Properties predicted by machine learning (not first-principles results):

ML-r2SCAN meta-GGA gives triclinic CsRbSbF$_{5}$ [P$\bar{1}$, triclinic] an effective mass of electrons of 1.7 m0. ML-r2SCAN+U predicts that monoclinic MnS$_{3}$O$_{9}$ [Cc, monoclinic] has an effective mass of electrons of 17 m0. ML-r2SCAN meta-GGA predicts that tetragonal BaIn$_{2}$Se$_{4}$ [I4/m, tetragonal] has an effective mass of electrons of 0.3 m0. ML-r2SCAN meta-GGA predicts that Li2Al2GeO6 [P-1] has an effective mass of electrons of 0.5 m0. ML-r2SCAN+rVV10 predicts that orthorhombic Rb$_{2}$NaCaBr$_{5}$ [Cmc2$_{1}$, orthorhombic] has an effective mass of electrons of 0.4 m0. ML-r2SCAN+rVV10 gives orthorhombic In$_{4}$N$_{2}$Se$_{3}$ [Pnna, orthorhombic] an effective mass of electrons of 0.12 m0. ML-r2SCAN+rVV10 gives Tl(H2)(SH) [Pmc21] an effective mass of electrons of 0.5 m0. ML-r2SCAN meta-GGA predicts that rhombohedral NiTi(BO$_{3}$)$_{2}$ [R$\bar{3}$, rhombohedral] has an effective mass of electrons of 7 m0. ML-r2SCAN meta-GGA gives monoclinic Cd$_{2}$H$_{3}$Br [P2$_{1}$/c, monoclinic] an effective mass of electrons of 0.4 m0. ML-r2SCAN meta-GGA predicts that MgB12H12 [Cc] has an effective mass of electrons of 2.0 m0. ML-r2SCAN+rVV10 predicts that RbLiMnBr4 [I4mm] has an effective mass of electrons of 2.1 m0. ML-r2SCAN meta-GGA predicts that F7KRb2Si [P4/mbm] has an effective mass of electrons of 0.5 m0. ML-r2SCAN+U predicts that TlMg2OsO6 [C2/c] has an effective mass of electrons of 1.4 m0. ML-HSE06 with spin-orbit coupling where it matters, over all directions predicts that Hg2AuAlS4 [I-42m] has an effective mass of electrons of 0.13 m0. ML-r2SCAN meta-GGA gives rhombohedral PbSe$_{7}$I$_{2}$O$_{27}$ [R$\bar{3}$c, rhombohedral] an effective mass of electrons of 1.0 m0. ML-r2SCAN meta-GGA gives BaSrScGa7O14 [P-31m] an effective mass of electrons of 0.4 m0.